According to ML-r²SCAN with HSE06's shift, melt-quenched amorphous Al₀.₇Si₀.₁₄Hf₀.₀₉La₀.₀₇O₁.₃N₀.₂₁ (remark: a learned potential made the glass; this method failed a lab check) has a predicted Tauc gap of 5.34 eV. At the ML-r²SCAN+rVV10 level, orthorhombic As₂Eu₆N (space group Pbcm, orthorhombic) shows a plasma frequency of 0.61 eV. At the ML-r²SCAN+rVV10 level, the NiSi₂(111)–GaTe monolayer interface shows a unrelaxed work of separation of 0.31 J/m². At the ML-DFT (r2SCAN) level, orthorhombic AuMg₂Zn₃ (space group Fmmm, orthorhombic) shows a plasma frequency of 7.04 eV. At the ML-r²SCAN+rVV10 level, a neutral selenium monovacancy in cubic ordered Cd₀.₂₅Zn₀.₇₅Se (space group P4̄3m, cubic) (under selenium-rich conditions) shows a formation energy of 3.27 eV. According to ML-r²SCAN+rVV10 with HSE06 band edges, AgAlTe₂(101) deposited on tetragonal ZrO₂(101) has a valence offset (film less substrate) of 3.58 eV. According to ML-hybrid DFT (HSE06), monoclinic Ge₂K₅LiO₇ (space group P2₁/c, monoclinic) has a predicted band gap of 5.11 eV. At the ML-r²SCAN+rVV10 level, the Cu(110)–ZrNCl monolayer interface shows a unrelaxed work of separation of 0.51 J/m².